Output of a DFT surrogate for real and hypothetical materials

ML-r²SCAN+rVV10 run on Sc2AgSe [Cmcm] finished: shear modulus = 37.1 GPa
ML-r2SCAN run on Sr3(SmO3)2 [R-3c], (0001) surface, from the bulk band edges (remark: 4f levels left out) finished: ionization energy = 4.23 eV
ML-HSE06 run on amorphous silicon lanthanum oxynitride (Si0.93La0.07O1.045N0.614) (remark: a learned potential made the glass) finished: predicted gap with tail states = 4.43 eV
ML-r²SCAN with HSE06 band edges run on AlTiTaO6 [P-31c], Pd_O (remark: further charges may be stable) finished: transition level above valence band (+1/0) = 2.98 eV